Approximate values from a learned model for real and hypothetical materials (not simulated directly):

ML-r2SCAN+rVV10 run on (110)-oriented InMnLa3Rb2Se7 surface (No. 62) finished: ionization energy = 4.01 eV
ML-r2SCAN+rVV10 run on Fm-3m BaS(100) on P63/mmc K3Sb(0001) (remark: this method failed a lab check) finished: work of separation = 0.36 J/m²
ML-r2SCAN+rVV10 on a learned potential's paths run on AgGa3As2Te2 (P4/nmm), Ag migration by the interstitial mechanism, charge: 1, path: the easiest finished: migration barrier = 0.14 eV
ML-r2SCAN meta-GGA run on (11-20)-oriented Ru3YSi2 surface (No. 191) finished: work function = 4.26 eV
ML-r2SCAN meta-GGA run on ordered Ba0.75Sr0.25Mg2 (No. 160) finished: plasma frequency = 3.09 eV
ML-r2SCAN+rVV10 with HSE06 band edges run on ordered Mg0.75Cd0.25Te (No. 215), Te_Cd defect (remark: further charges may be stable) finished: transition level above valence band (+1/0) = 0.80 eV
ML-r2SCAN+rVV10 with HSE06 band edges run on P-6m2 MoP(0001)/P-3m1 HfS2(0001) (remark: this method failed a lab check) finished: electron barrier = 0.23 eV
ML-r2SCAN+rVV10 with HSE06 band edges run on R-3m Ba2NF(10-14)/P63mc InN(11-20) stack finished: valence offset (film less substrate) = 0.30 eV
ML-r2SCAN+rVV10 run on (110)-oriented ditantalum hydride surface (No. 21) finished: work function = 4.26 eV
ML-r2SCAN+rVV10 run on AgY4Li3Se8 (No. 15), at 300 K finished: isotopically pure lattice thermal conductivity = 0.99 W/(m K)
ML-r2SCAN meta-GGA run on ScHf2YSb2O12 (No. 53) (remark: without LO-TO splitting) finished: top optical phonon = 802 cm-1
ML-r2SCAN+rVV10 run on amorphous Si21Se33Te46 (remark: a learned potential made the glass) finished: formation energy = -0.11 eV/atom